Zn2SnV2O8 in C2/c, no. 15 by ML-r2SCAN meta-GGA -> mean electron effective mass 6 m_e
C16H24N2NiO10Te2 in P-1 by ML-r2SCAN+rVV10 -> mean electron effective mass 6 m_e
Ca2ScSbO6 in Cc, no. 9 by ML-r2SCAN meta-GGA -> mean electron effective mass 0.7 m_e
Li2MgF4 in P4_122, no. 91 by ML-r2SCAN meta-GGA -> mean electron effective mass 0.6 m_e
K5Tl3F14 in P4/mnc, no. 128 by ML-r2SCAN meta-GGA -> mean electron effective mass 0.8 m_e
Rb3La2UTe6 in C2/m, no. 12 by ML-r2SCAN+rVV10 -> mean electron effective mass 0.6 m_e
Ca9Cu5Ni10O24 in P-4, no. 81 by ML-r2SCAN+U -> mean electron effective mass 5 m_e
AlInAu2S4 in I-42d by ML-r2SCAN meta-GGA -> mean electron effective mass 0.23 m_e
UO2F2 in R-3m, no. 166 by ML-r2SCAN+rVV10 -> mean electron effective mass 32 m_e
Na2Ni(CSe)4·3H2O in P-1 by ML-r2SCAN+rVV10 -> mean electron effective mass 3 m_e
NiPtF6 in C2/m, no. 12 by ML-r2SCAN meta-GGA -> mean electron effective mass 3 m_e
Na2ZnGeS4 in Pc, no. 7 by ML-HSE06 with spin-orbit coupling where it matters, over all directions -> mean electron effective mass 0.7 m_e
CsCu2Sc3Te6 in C2/m, no. 12 by ML-r2SCAN+rVV10 -> mean electron effective mass 0.6 m_e
ordered KBr0.75Cl0.25 in Cmmm, no. 65 by ML-r2SCAN+rVV10 -> mean electron effective mass 0.4 m_e
Ag2PbF6 in P2_1/c, no. 14 by ML-r2SCAN meta-GGA -> mean electron effective mass 0.7 m_e
Rb4H2S in I41/amd by ML-r2SCAN+rVV10 -> mean electron effective mass 0.7 m_e